Machine-learning estimates, not calculations

Q: What does ML-estimated HSE06 give for the nearest-neighbour configuration of the Ti_In substitutional defect and substitutional Na on the In site in bixbyite In2O3?
A: The defect-pair binding energy for Na_In(0) + Ti_In(+1) → Na_In–Ti_In(+1) is 0.45 eV.

Q: What does estimated HSE06 give for a single C interstitial immediately neighbouring the N_i defect in Ge-I?
A: The binding energy (positive if they attract) (C_i(0) + N_i(-1) → C_i–N_i(-1)) is 2.51 eV.